In0.25Al0.625Ga0.125Sb/Hg0.625Zn0.375Se on InP(001) by ML-HSE06 + spin-orbit coupling (remark: this method failed a lab check) → hole barrier from In$_{0.25}$Al$_{0.625}$Ga$_{0.125}$Sb into Hg$_{0.625}$Zn$_{0.375}$Se 1.0 eV
interface of AlAs$_{0.9375}$P$_{0.0625}$ with Si$_{0.9375}$Sn$_{0.0625}$, pseudomorphic on In$_{0.125}$Al$_{0.875}$Sb(001) by ML-HSE06 + spin-orbit coupling (remark: this method failed a lab check) → hole barrier from AlAs$_{0.9375}$P$_{0.0625}$ into Si$_{0.9375}$Sn$_{0.0625}$ -0.5 eV
interface of In$_{0.4375}$Al$_{0.5625}$As$_{0.75}$Sb$_{0.25}$ with In$_{0.1875}$Ga$_{0.8125}$As, pseudomorphic on InP(110) by ML-HSE06 + spin-orbit coupling (remark: this method failed a lab check) → hole barrier from In$_{0.4375}$Al$_{0.5625}$As$_{0.75}$Sb$_{0.25}$ into In$_{0.1875}$Ga$_{0.8125}$As 0.0 eV
interface of AlP with Hg$_{0.0625}$Zn$_{0.9375}$Se$_{0.875}$Te$_{0.125}$, pseudomorphic on In$_{0.0625}$Al$_{0.9375}$P(001) by ML-HSE06 + spin-orbit coupling (remark: this method failed a lab check) → hole barrier from AlP into Hg$_{0.0625}$Zn$_{0.9375}$Se$_{0.875}$Te$_{0.125}$ -0.6 eV
interface of GaAs$_{0.9375}$Sb$_{0.0625}$ with AlAs$_{0.3125}$P$_{0.6875}$, pseudomorphic on Si$_{0.59375}$Ge$_{0.40625}$(001) by ML-HSE06 + spin-orbit coupling (remark: this method failed a lab check) → hole barrier from GaAs$_{0.9375}$Sb$_{0.0625}$ into AlAs$_{0.3125}$P$_{0.6875}$ 1.1 eV
interface of In$_{0.875}$Ga$_{0.125}$As with In$_{0.1875}$Al$_{0.8125}$Sb, pseudomorphic on GaAs$_{0.125}$P$_{0.875}$(001) by ML-HSE06 + spin-orbit coupling (remark: this method failed a lab check) → hole barrier from In$_{0.875}$Ga$_{0.125}$As into In$_{0.1875}$Al$_{0.8125}$Sb -0.6 eV
In0.25Ga0.75As0.8125P0.1875/In0.5625Al0.4375As0.375P0.625 on AlAs(001) by ML-HSE06 + spin-orbit coupling (remark: this method failed a lab check) → hole barrier from In$_{0.25}$Ga$_{0.75}$As$_{0.8125}$P$_{0.1875}$ into In$_{0.5625}$Al$_{0.4375}$As$_{0.375}$P$_{0.625}$ 0.4 eV
interface of In$_{0.875}$Ga$_{0.125}$As with In$_{0.3125}$Al$_{0.25}$Ga$_{0.4375}$P, pseudomorphic on AlAs$_{0.625}$P$_{0.375}$(001) by ML-HSE06 + spin-orbit coupling (remark: this method failed a lab check) → hole barrier from In$_{0.875}$Ga$_{0.125}$As into In$_{0.3125}$Al$_{0.25}$Ga$_{0.4375}$P 0.9 eV
In0.5625Al0.0625Ga0.375As/In0.5Al0.5As0.3125P0.6875 on GaAs(001) by ML-HSE06 + spin-orbit coupling (remark: this method failed a lab check) → hole barrier from In$_{0.5625}$Al$_{0.0625}$Ga$_{0.375}$As into In$_{0.5}$Al$_{0.5}$As$_{0.3125}$P$_{0.6875}$ 0.7 eV
Zn0.0625Cd0.5625Mg0.375Te/Hg0.5Mg0.5S0.125Se0.125Te0.75 on CdTe(110) by ML-HSE06 + spin-orbit coupling (remark: this method failed a lab check) → hole barrier from Zn$_{0.0625}$Cd$_{0.5625}$Mg$_{0.375}$Te into Hg$_{0.5}$Mg$_{0.5}$S$_{0.125}$Se$_{0.125}$Te$_{0.75}$ -0.1 eV
interface of Si$_{0.90625}$Ge$_{0.0625}$Sn$_{0.03125}$ with In$_{0.0625}$Al$_{0.0625}$Ga$_{0.875}$As, pseudomorphic on Ge(001) by ML-HSE06 + spin-orbit coupling (remark: this method failed a lab check) → hole barrier from Si$_{0.90625}$Ge$_{0.0625}$Sn$_{0.03125}$ into In$_{0.0625}$Al$_{0.0625}$Ga$_{0.875}$As 0.0 eV
AlAs0.9375Sb0.0625/In0.1875Al0.25Ga0.5625As0.4375P0.5625 on Ge(110) by ML-HSE06 + spin-orbit coupling (remark: this method failed a lab check) → hole barrier from AlAs$_{0.9375}$Sb$_{0.0625}$ into In$_{0.1875}$Al$_{0.25}$Ga$_{0.5625}$As$_{0.4375}$P$_{0.5625}$ 0.0 eV
interface of AlP$_{0.375}$Sb$_{0.625}$ with AlAs$_{0.1875}$Sb$_{0.8125}$, pseudomorphic on AlSb(001) by ML-HSE06 + spin-orbit coupling (remark: this method failed a lab check) → hole barrier from AlP$_{0.375}$Sb$_{0.625}$ into AlAs$_{0.1875}$Sb$_{0.8125}$ 0.0 eV
interface of In$_{0.375}$Al$_{0.25}$Ga$_{0.375}$As$_{0.1875}$Sb$_{0.8125}$ with In$_{0.875}$Ga$_{0.125}$As, pseudomorphic on InAs(001) by ML-HSE06 + spin-orbit coupling (remark: this method failed a lab check) → hole barrier from In$_{0.375}$Al$_{0.25}$Ga$_{0.375}$As$_{0.1875}$Sb$_{0.8125}$ into In$_{0.875}$Ga$_{0.125}$As 0.5 eV
In0.375Ga0.625As/AlAs0.125Sb0.875 on GaSb(001) by ML-HSE06 + spin-orbit coupling (remark: this method failed a lab check) → hole barrier from In$_{0.375}$Ga$_{0.625}$As into AlAs$_{0.125}$Sb$_{0.875}$ 0.1 eV
interface of InAs with In$_{0.875}$Al$_{0.125}$As$_{0.8125}$P$_{0.1875}$, pseudomorphic on InP(001) by ML-HSE06 + spin-orbit coupling (remark: this method failed a lab check) → hole barrier from InAs into In$_{0.875}$Al$_{0.125}$As$_{0.8125}$P$_{0.1875}$ 0.2 eV
interface of Si$_{0.59375}$Ge$_{0.40625}$ with AlAs$_{0.75}$Sb$_{0.25}$, pseudomorphic on Si$_{0.75}$Ge$_{0.25}$(110) by ML-HSE06 + spin-orbit coupling (remark: this method failed a lab check) → hole barrier from Si$_{0.59375}$Ge$_{0.40625}$ into AlAs$_{0.75}$Sb$_{0.25}$ 0.0 eV
interface of Al$_{0.25}$Ga$_{0.75}$As$_{0.125}$Sb$_{0.875}$ with In$_{0.625}$Al$_{0.375}$As, pseudomorphic on GaSb(001) by ML-HSE06 + spin-orbit coupling (remark: this method failed a lab check) → hole barrier from Al$_{0.25}$Ga$_{0.75}$As$_{0.125}$Sb$_{0.875}$ into In$_{0.625}$Al$_{0.375}$As 0.5 eV
interface of Al$_{0.8125}$Ga$_{0.1875}$As$_{0.4375}$P$_{0.5625}$ with In$_{0.25}$Ga$_{0.75}$As$_{0.0625}$P$_{0.9375}$, pseudomorphic on GaP$_{0.75}$Sb$_{0.25}$(001) by ML-HSE06 + spin-orbit coupling (remark: this method failed a lab check) → hole barrier from Al$_{0.8125}$Ga$_{0.1875}$As$_{0.4375}$P$_{0.5625}$ into In$_{0.25}$Ga$_{0.75}$As$_{0.0625}$P$_{0.9375}$ -0.3 eV
interface of InP with In$_{0.6875}$Ga$_{0.3125}$As$_{0.5625}$Sb$_{0.4375}$, pseudomorphic on GaSb(001) by ML-HSE06 + spin-orbit coupling (remark: this method failed a lab check) → hole barrier from InP into In$_{0.6875}$Ga$_{0.3125}$As$_{0.5625}$Sb$_{0.4375}$ -0.6 eV
interface of In$_{0.25}$Ga$_{0.75}$As with Si$_{0.4375}$Ge$_{0.5625}$, pseudomorphic on GaAs(110) by ML-HSE06 + spin-orbit coupling (remark: this method failed a lab check) → hole barrier from In$_{0.25}$Ga$_{0.75}$As into Si$_{0.4375}$Ge$_{0.5625}$ -0.1 eV
interface of In$_{0.625}$Ga$_{0.375}$As$_{0.9375}$Sb$_{0.0625}$ with AlP, pseudomorphic on InP(001) by ML-HSE06 + spin-orbit coupling (remark: this method failed a lab check) → hole barrier from In$_{0.625}$Ga$_{0.375}$As$_{0.9375}$Sb$_{0.0625}$ into AlP 0.8 eV
interface of Hg$_{0.0625}$Mg$_{0.9375}$Te with ZnTe, pseudomorphic on InAs$_{0.1875}$Sb$_{0.8125}$(110) by ML-HSE06 + spin-orbit coupling (remark: this method failed a lab check) → hole barrier from Hg$_{0.0625}$Mg$_{0.9375}$Te into ZnTe -0.8 eV
interface of In$_{0.875}$Al$_{0.125}$As$_{0.0625}$P$_{0.9375}$ with GaAs$_{0.5625}$Sb$_{0.4375}$, pseudomorphic on GaAs(001) by ML-HSE06 + spin-orbit coupling (remark: this method failed a lab check) → hole barrier from In$_{0.875}$Al$_{0.125}$As$_{0.0625}$P$_{0.9375}$ into GaAs$_{0.5625}$Sb$_{0.4375}$ -0.9 eV